crystal & theory & remark & electron barrier [eV] \\
\hline
Al$_{0.7}$Y$_{0.3}$O$_{1.5}$/GaN & ML-r²SCAN with hybrid band edges & a learned potential made the glass; this method failed a lab check & 2.13 \\
Si$_{0.8}$Ba$_{0.2}$O$_{1.8}$/Ge & ML-r²SCAN with hybrid band edges & a learned potential made the glass; this method failed a lab check & 3.66 \\
amorphous Nd2S3 on SiGe & ML-r²SCAN with hybrid band edges & a learned potential made the glass; this method failed a lab check; 4f levels left out & 1.24 \\
Ga$_{0.9}$Ta$_{0.1}$O$_{1.6}$/4H-SiC & ML-r²SCAN with hybrid band edges & a learned potential made the glass; this method failed a lab check & -0.68 \\
amorphous SrTiO3 on GaN & ML-r²SCAN with hybrid band edges & a learned potential made the glass; this method failed a lab check & 1.69 \\
Al$_{0.6}$Mg$_{0.4}$O$_{0.95}$N$_{0.24}$/Si & ML-r²SCAN with hybrid band edges & a learned potential made the glass; this method failed a lab check & 1.21 \\
TaYO$_4$/single-layer MoSe$_2$ & ML-r²SCAN with hybrid band edges & a learned potential made the glass; this method failed a lab check & 1.81 \\
Ta$_{0.7}$Dy$_{0.3}$O$_{2.2}$/GaN & ML-r²SCAN with hybrid band edges & a learned potential made the glass; this method failed a lab check; 4f levels left out & 1.51 \\
amorphous Rh0.5Ca0.5O0.76N0.33 on 4H-SiC & ML-r²SCAN with hybrid band edges & a learned potential made the glass; this method failed a lab check & -0.61 \\
Pr$_{0.6}$Al$_{0.4}$O$_{1.5}$/SiGe & ML-r²SCAN with hybrid band edges & a learned potential made the glass; this method failed a lab check; 4f levels left out & 2.32 \\
Hf$_{0.8}$Si$_{0.2}$O$_{1.22}$N$_{0.52}$/GaN & ML-r²SCAN with hybrid band edges & a learned potential made the glass; this method failed a lab check & 1.51 \\
ThS$_2$/single-layer MoTe$_2$ & ML-r²SCAN with hybrid band edges & a learned potential made the glass; this method failed a lab check & 1.16 \\
Hf$_{0.8}$Al$_{0.2}$O$_{1.9}$/Ga$_2$AsP & ML-r²SCAN with hybrid band edges & a learned potential made the glass; this method failed a lab check & 1.79 \\
Ga$_{0.7}$Si$_{0.3}$O$_{1.65}$/GaN & ML-r²SCAN with hybrid band edges & a learned potential made the glass; this method failed a lab check & 1.34 \\
BaO/single-layer WS$_2$ & ML-r²SCAN with hybrid band edges & a learned potential made the glass; this method failed a lab check & 2.38 \\
Sr$_{0.8}$B$_{0.2}$O$_{1.1}$/GaN & ML-r²SCAN with hybrid band edges & a learned potential made the glass; this method failed a lab check & 1.50 \\